Machine-learning estimates, not calculations

Formula	Symmetry	System	Method	E_bind (> 0 is attractive) for neutral defects [eV]
wurtzite AlN	P63mc	As on Al's site next to Ti on Al's site	surrogate HSE06	0.57